Estimates for ideal, clean interfaces

Ti$_{3}$AlC(110) on a Ba$_{3}$MgNb$_{2}$O$_{9}$(11$\bar{2}$0) substrate
functional: surrogate r2SCAN+rVV10
remark: this method failed a lab check: work of separation
W$_{sep}$: 2.4 J m-2

Li(111) on a V$_{2}$AlC(0001) substrate
functional: surrogate r2SCAN+rVV10
W$_{sep}$: 2.27 J m-2

ZrRu(111) on a Zr$_{5}$Si$_{3}$(0001) substrate
functional: surrogate r2SCAN+rVV10
W$_{sep}$: 5 J m-2

Pnma ZrGe(010) on Fd-3m LaNi2(110)
functional: surrogate r2SCAN+rVV10
W$_{sep}$: 2.89 J m-2

AlN(11$\bar{2}$0) on a Li$_{3}$N(10$\bar{1}$0) substrate
functional: surrogate r2SCAN+rVV10
W$_{sep}$: 1.5 J m-2

NdCd(111) on a ZrRu(110) substrate
functional: surrogate r2SCAN+rVV10
W$_{sep}$: 2.8 J m-2

Pa-3 PdAs2(111) on P-3m1 MgI2(0001)
functional: surrogate r2SCAN+rVV10
remark: this method failed a lab check: work of separation
W$_{sep}$: 0.34 J m-2

Nb$_{2}$C(100) on a rhombohedral Ga$_{2}$O$_{3}$(10$\bar{1}$1) substrate
functional: surrogate r2SCAN+rVV10
remark: this method failed a lab check: work of separation
W$_{sep}$: 3.12 J m-2